non-crystalline As0.48Sn0.38Se0.14 was studied in ML-r²SCAN+rVV10 (remark: a learned potential made the glass), where its density equals 5.61 g/cm³.

non-crystalline Al0.54Ga0.46Ox was studied in ML-r²SCAN+rVV10 (remark: a learned potential made the glass), where its density equals 4.15 g/cm³.

amorphous Mo79Sn18Al3 oxide was studied in ML-r²SCAN+rVV10 (remark: a learned potential made the glass), where its density equals 4.87 g/cm³.

non-crystalline Zn0.5Sn0.35Mg0.15O1.35 was studied in ML-r²SCAN+rVV10 (remark: a learned potential made the glass), where its density equals 5.79 g/cm³.

Within ML-r²SCAN+rVV10, amorphous Zn50Sn38Mg12 oxide (remark: a learned potential made the glass) is found to have a density of 5.90 g/cm³.

Within ML-r²SCAN+rVV10, non-crystalline Al0.59K0.26Si0.15O1.32 (remark: a learned potential made the glass) is found to have a density of 2.51 g/cm³.

Within ML-r²SCAN+rVV10, amorphous Nb51Te29Zr20 oxide (remark: a learned potential made the glass) is found to have a density of 4.88 g/cm³.

Within ML-r²SCAN+rVV10, amorphous Hf81Zr19 oxynitride with 50% N (remark: a learned potential made the glass) is found to have a density of 9.27 g/cm³.

Within ML-r²SCAN+rVV10, non-crystalline Sn0.71Si0.17Zn0.07Ga0.05O1.9 (remark: a learned potential made the glass) is found to have a density of 5.74 g/cm³.

Within ML-r²SCAN+rVV10, non-crystalline S0.36Ge0.3Se0.24Si0.1 (remark: a learned potential made the glass) is found to have a density of 3.42 g/cm³.

amorphous Mg59Ta41 was studied in ML-r2SCAN meta-GGA (remark: a learned potential made the glass), where its density equals 7.09 g/cm³.

Within ML-r²SCAN+rVV10, amorphous Sc63Ga37 oxide (remark: a learned potential made the glass) is found to have a density of 4.34 g/cm³.